ErGaSb2 (131) surface in C222_1 by ML-r2SCAN+rVV10 => surface energy 0.9 J/m²